CsSbO2 (space group C2/c) by ML-HSE06 → α_e 9.7 Å³ per formula unit
MgCdCu4Pb2Se2S6 (space group P-1) by ML-r2SCAN → α_e 59.2 Å³ per formula unit
KCa6V4O17 (space group C2/c) by ML-HSE06 → α_e 43.0 Å³ per formula unit
CaP3O8 (space group C2) by ML-HSE06 → α_e 13.9 Å³ per formula unit
Pa2BiTlO8 (space group I-4) by ML-r2SCAN and HSE06 → α_e 24.6 Å³ per formula unit
Ra2Co(PO4)2 (space group P21/c) by ML-HSE06 → α_e 18.3 Å³ per formula unit
PdSrSO6 (space group P312) by ML-HSE06 → α_e 14.2 Å³ per formula unit
W3Ca6O14 (space group P3) by ML-HSE06 → α_e 37.8 Å³ per formula unit
NaCa4B3O9 (space group Ama2) by ML-r2SCAN → α_e 18.3 Å³ per formula unit
O3Sb2 (space group Pnma) by ML-HSE06 → α_e 11.4 Å³ per formula unit
Cd7Zn10BeTe11Se7 (space group P1) by ML-r2SCAN and r2SCAN+rVV10 → α_e 74 Å³ per formula unit
MgAs2O6 (space group C2/c) by ML-r2SCAN → α_e 10.6 Å³ per formula unit